To the reader: each result here is what a machine-learned model estimates the named functional would give, not a calculation or measurement. Some random noise has been added.

Within the estimated HSE06 approximation, the binding energy (drop in energy from two distant neutral defects to one neutral pair) for the nearest-neighbour configuration of interstitial Au and the Ru-on-Ge substitution in SiGe, ordered as zinc blende (the real alloy is random) takes the value 1.44 eV.
Based on estimated HSE06, the defect-pair binding energy (all species neutral, positive for attraction) for the first-neighbour pair formed by a single B atom replacing Ga and a single Ta atom replacing In in InGaZnO4 (P2/m) is estimated at about 0.8 eV.
Estimated HSE06 | the H-on-S substitution adjacent to Cl on the S sublattice in bulk 2H-MoS2 | pair binding strength (energy by which the neutral pair lies below its separate neutral constituents) | about 0.80 eV
For reference, the estimated r2SCAN relaxed work of separation (cost per unit area of detaching the film, with the impurity on the more favourable face) for the NiAl(110)/LaScO3(100) (orthorhombic perovskite structure) junction incorporating an amount of Mg equivalent to 0.38 ML (remark: not checked against measurements) is 1.1 J/m2.
Here the work of separation after relaxation for Pt(111)/rhenium trioxide-type ReO3(110) with O impurities at 6.3e14 cm⁻² between film and substrate (remark: this method has passed no lab check, and failed one on pairs that react) is given by estimated r2SCAN+rVV10 as about 0.3 J/m2.
Note that the estimated r2SCAN segregation energy per atom (most stable interface position minus a position inside the semiconductor) for Sn on the Si sublattice at the boundary between Si(001) and a film of ScNiSi (remark: an idealized interface) is -0.5 eV.
In estimated HSE06, the binding energy (energy released when two neutral defects form a neutral pair) associated with a single Se atom replacing O next to a single Sb atom replacing O in rutile SnO2 is 0.26 eV.
[estimated r2SCAN] The work of separation (relaxed separated slabs minus the joined interface, per unit area, with the impurity on its preferred side) for a layer of Al(111) on a substrate of Ti-ended TiB2(0001) (aluminium diboride structure) with Cr at an areal density of 5.4 nm^-2 sandwiched between them (remark: not checked against measurements) is 4.1 J/m².
